Estimates from a network trained on simulations for possibly hypothetical materials (not calculations)

[ML-DFT (r2SCAN)] Pd3V2Se8 (space group Pbam, #55): ΔEf = -0.58 eV per atom
[ML-DFT (r2SCAN)] Zr2Ni2InSb (space group I-42d, #122), 300 K: isotopically pure lattice thermal conductivity = 13.3 W/mK
[ML-DFT (r2SCAN)] Ca4H7C2I2N13 (space group C2/c, #15) (remark: without LO-TO splitting): ω_max(Γ) = 3690 cm-1
[ML-DFT (r2SCAN)] AgZn2GaS4 (space group Pmn21), neutral S vacancy, S-rich: E_f = 2.91 eV
[ML-r2SCAN+rVV10 with HSE06 band edges] cubic YIr2 (111) on a triclinic HfZrO4 (101) [baddeleyite (-101)] substrate (remark: this method failed a lab check): Schottky barrier to the conduction band = 1.23 eV
[ML-hybrid DFT (HSE06)] C3H7CoBiO7 (space group P212121, #19): predicted energy gap = 4.68 eV
[ML-r2SCAN+rVV10 on a learned potential's paths] magnesium selenide (MgSe) (space group P63mc, #186), Mg_i diffusion, ion charge: 2, path: the easiest: migration energy barrier = 0.73 eV
[ML-DFT (r2SCAN)] Sc3CoPd2 (space group P4/mmm), (111) surface: vacuum work function = 3.55 eV
[ML-DFT (r2SCAN)] LiAu3Sb2(20-5) (space group C2/m, #12): specific surface energy = 0.42 J/m²
[ML-r2SCAN+rVV10 with HSE06 band edges] orthorhombic La4O4Se3 (010) on monoclinic Ga2O3 (100): valence band offset (La4O4Se3 relative to Ga2O3) = 2.63 eV
[ML-r2SCAN+rVV10 with HSE06 band edges] YF3 (111) (β-YF3 structure)/V (110) interface: Schottky barrier to the conduction band = 3.40 eV
[ML-r2SCAN with HSE06 band edges] TiNi2Ga on top of InAlP2 (110) (remark: this method failed a lab check): Schottky barrier to the conduction band = 0.91 eV
[ML-PBEsol + spin-orbit coupling] HgCuBi (space group P63/mcm, #193): resistivity ρ at 300 K = 30.4 μΩ-cm
[ML-DFT (r2SCAN)] Ti3Al4C6 (space group R-3m), (10-11) surface: vacuum work function = 4.53 eV
[ML-r2SCAN+rVV10 with HSE06 band edges] rhombohedral BaTiO3 (11-20) on rhombohedral LiCoO2 (0001): valence band offset (BaTiO3 relative to LiCoO2) = -1.52 eV
[ML-DFT-LDA] ZnWSi(001) (space group Pnma, #62): vacuum work function = 4.68 eV